crystal  symmetry  system  functional  remark  result
Cu2NpSi3O8  C2/c  -  ML-DFT-r2SCAN  -  average electron effective mass 15 m_0
tetragonal lithium thallium telluride (LiTlTe)  No. 129  tellurium-on-lithium antisite defect (Te$_{\mathrm{Li}}$)  ML-r²SCAN+rVV10 with HSE06 band edges  further charges may be stable  (1+/0) charge transition level above the VBM 0.6 eV
monoclinic Al$_{9}$HfRb$_{2}$H$_{6}$O$_{21}$  No. 7  -  ML-DFT-r2SCAN  without LO-TO splitting  highest phonon wavenumber at q = 0 (without LO–TO splitting) 3164 cm-1
orthorhombic intermetallic YRuIn$_{2}$  No. 63  -  ML-DFT-r2SCAN  -  plasma frequency 3.8 eV
(1$\bar{1}$1)-oriented triclinic Si$_{24}$PoSe$_{47}$ surface  No. 1  from the bulk band edges  ML-DFT-HSE06  -  IP 6.1 eV
ZnWS2  P-6m2  -  ML-DFT-HSE06  -  estimated band-gap energy 0.0 eV
orthorhombic AlInN$_{2}$(010) [wurtzite (10-10)]/cubic perovskite potassium magnesium hydride (110) heterojunction  -  -  ML-r²SCAN+rVV10 with HSE06 band edges  -  hole barrier from AlInN$_{2}$ into KMgH$_{3}$ 0.7 eV
interface of AlSb$_{0.875}$As$_{0.125}$ with In$_{0.3125}$Ga$_{0.6875}$As$_{0.25}$Sb$_{0.75}$, pseudomorphic on InAs(001)  -  -  ML-HSE06+SOC  this method failed a lab check  hole barrier from AlAs$_{0.125}$Sb$_{0.875}$ into In$_{0.3125}$Ga$_{0.6875}$As$_{0.25}$Sb$_{0.75}$ -0.4 eV